Estimates, from a fitted model

Each compound, then its ML-estimated band gap [eV]
Rb₂Ba₀.₉₇Zn₀.₀₃Nb₂Se₁₁, 1.5
AlCsS₃, 3.2
TlInSe1.92Te0.08, 1.4
CdAg2SiSe4, 2.0
Lu₀.₄₇Yb₀.₅₃VO₄, 3.6
Cs₂AgBi₀.₈₁Sb₀.₁₉Br₆, 2.1
GdLuO₃, 5.8
AlAs₃Cd₃, 0.9
cubic Ag₃CrNO₃ (#198), 1.6
Sr₀.₀₈Ba₁.₉₂CoWO₆, 2.5
Al₂CuKO₄, 3.6
Sn0.8Ge0.2S, 1.3
NiTi₁.₉₄Sn₀.₀₆O₅, 2.4
Ba₀.₉₈Sr₀.₀₂Mo₂O₁₆S₄, 2.7
BaGeNd₂S₆, 2.6
Rb2FeAgBr6, 1.5
BaMo₂S₃Se₂, 1.1
orthorhombic CsPb₀.₂₄Sn₀.₇₆I₃ (#62), 1.3
Ge₃P₄, 1.2
K₂Li₄W₀.₁Cr₀.₉O₆, 2.5
Nb₂O₁₁SrTa₂, 3.5
Li6Be2Cd3O8, 3.9
ErV₂Bi₀.₉₅Sb₀.₀₅O₈, 2.6
CdO₀.₅₃S₀.₄₇, 1.9
PrCdCuS3, 2.0
Ru₀.₄₉Mg₀.₅₁Cl₂, 2.2
AlO₄PbSc, 3.7
BaC₄Mn₃O₁₂, 4.8
Cu₀.₆₃₅In₀.₆₂Sn₀.₀₁₈₈Ge₀.₃₅₆₃S₂, 1.9
KLi2Tl2PS5, 2.7
Ag₃Cs₂PrTe₄, 1.5
Cu₀.₀₅SePb₀.₉₅, 0.30